Q: What does ML-r²SCAN+rVV10 give for amorphous As13Si5Se65S17 (remark: a learned potential made the glass)?
A: The energy of formation is -0.03 eV per atom.

Task: estimate the ML-r²SCAN+rVV10 with HSE06 band edges result for Ce(111) on top of Zr-terminated CaZrO3(010).
Answer: electron Schottky barrier 1.12 eV

Task: estimate the ML-r²SCAN+rVV10 result for La2TeI2 in bilayer form (remark: this method failed a lab check).
Answer: work of adhesion (Wad) 0.206 J m⁻²

Task: estimate the ML-r²SCAN result for SmDy2Al3Sb4 in I-43d.
Answer: G-modulus 38.7 GPa